The following values are all machine-learning estimates of the named functional's results, rather than calculations or measurements. Some random noise has been added.

If surrogate r²SCAN is used for one C atom in place of a host Si atom in the interfacial region of Pt<sub>2</sub>Si (ThH2 type)/SiGe (110) (remark: an idealized interface), the resulting segregation energy per dopant atom is 0.4 eV.
The segregation energy that surrogate r²SCAN assigns to Sb occupying one Ge site at the boundary between Ge (111) and a film of NiSi<sub>2</sub> (fluorite type) (remark: an idealized interface) is -0.89 eV.
In the surrogate HSE description of an arsenic substitutional on phosphorus complexed with a hydrogen substitutional on phosphorus (As_P–H_P) in gallium phosphide, the binding energy of the complex (neutral defects, positive means attraction) is about 0.0 eV.
In the surrogate r²SCAN description of an extra Ta atom between lattice sites at the interface of Ta<sub>2</sub>B on Si (001) (remark: an idealized interface), the segregation energy is about -2.1 eV.
With the surrogate HSE functional, the E_bind (neutral pair from neutral constituents, positive = bound) for Pd on Ge's site next to interstitial Au in diamond-cubic Ge (Fd-3m) works out to 1.33 eV.
Evaluating the dopant segregation energy (best interface site relative to the semiconductor interior, negative if the interface is preferred) for a substitutional Sb atom sitting between the VSi<sub>2</sub> film and the Ge (111) surface (remark: an idealized interface) with surrogate r²SCAN gives -1.1 eV.
What does surrogate r²SCAN give for the relaxed separation energy per unit area of Co (0001) on TiN (110) with P at an areal density of 3.2 nm^-2 between them (remark: not checked against measurements)? about 2.9 J/m².
Applied to a vacancy decorated with two As and one B on adjacent substitutional sites in diamond-cubic Ge (Fd-3m), surrogate HSE gives the overall cluster binding energy (all species neutral, positive when more stable than the fully separated parts) as 3.5 eV.
For the Ni (111)/LaOBr (001) interface with S at 0.40 monolayer coverage (remark: not checked against measurements), the relaxed work of separation (impurity left on the energetically preferred surface) at the surrogate r²SCAN level of theory is 0.1 J/m².
If surrogate HSE is used for Fe on Ge's site next to Ta on Ge's site in diamond-cubic Ge (Fd-3m), the resulting binding energy Eb for neutral defects (positive if bound) is about 2.2 eV.
